# Approximate values from a learned model for materials that may not exist (not calculations)

Task: estimate the ML-hybrid DFT (HSE06) result for TaCoNiO5 (#60).
Answer: formation enthalpy -1.99 eV atom⁻¹